Output of a DFT surrogate (not simulated directly).

At the ML-r²SCAN level, Cs2PtF6 (caesium hexafluoroplatinate(IV)) (P-3m1) (remark: without LO-TO splitting) shows a highest-frequency Γ mode without LO–TO splitting of 579 1/cm.